Machine-learned estimates follow: all values approximate what the named method would give, and none is a calculation or measurement. Some random noise has been added.

Entry for S on O's site next to interstitial Zr in tetragonal SrTiO3 (I4/mcm): ML-DFT-HSE06 binding energy (positive if they attract) (between neutral defects) = 1.0 eV.
For a S–Nb defect pair (S_Se–Nb_W) in 2H-tungsten diselenide, the binding energy (positive if they attract) (between neutral defects) at the ML-DFT-HSE06 level of theory is about 0.2 eV.
Question: For Br on O's site next to Re on Sn's site in α-SnO, what is the Eb (energy released on pairing) for neutral defects in ML-DFT-HSE06? Answer: 1.18 eV.
The ML-DFT-HSE06 value of the E_bind for neutral defects (positive if bound) for Mg on Ge's site next to interstitial Sc in alpha-quartz GeO2 (P3121) is 7.39 eV.
With the ML-DFT-HSE06 functional, the pairing energy (neutral pair from neutral constituents, energy cost of separating the pair) for a B atom occupying a Ga lattice site paired with Zn at an interstitial site in gallium(III) antimonide works out to about 0.5 eV.
ML-DFT-HSE06 | a defect pair of a cadmium atom occupying a tin lattice site and a strontium atom occupying a tin lattice site in tetragonal SnO | pairing energy (energy released on pairing) for neutral defects | 0.40 eV
Checked the ML-DFT-HSE06 E_bind (energy cost of separating the pair) for neutral defects for a complex of a vacant N site and Mo at the N position in sinoite (disilicon dinitride oxide) and got 2.28 eV.
Modelling a complex of B at the Ge position and interstitial Zn (B$_{\mathrm{Ge}}$–Zn$_{\mathrm{i}}$) in quartz-type germanium dioxide with ML-DFT-HSE06, one finds that the association energy (neutral pair from neutral constituents, positive means attraction) is 5.4 eV.
Evaluating the pairing energy (energy cost of separating the pair) for neutral pair from neutral constituents for the Cl interstitial next to the Ta interstitial in tetragonal germanium(IV) oxide with ML-DFT-HSE06 gives 3.8 eV.
